Predictions of a model fitted to DFT for materials that may not exist (not calculations):

Calculations on Ba3Sn2P4 in C2/c with ML-r2SCAN+rVV10 shifted to the HSE06 gap yield an index of refraction for c-polarized light (589 nm) of 3.70.
Calculations on Cu3Zn(OH)6Cl2 in R-3m with ML-HSE yield an index of refraction (n) of 1.78.